Surrogate-model predictions

[ML-HSE06 hybrid DFT] CuAu-type In0.5Ga0.5As, complex of a Si atom occupying an In lattice site and interstitial Ni, compositionally ordered alloy: pair binding energy (neutral defects, isolated defects minus complex) = 0.14 eV
[ML-predicted HSE06 hybrid DFT] TiO2 (space group P42/mnm), F migration by the vacancy mechanism, rutile, on O's site, paired with a vacancy of O, charge +3: migration barrier = 0.97 eV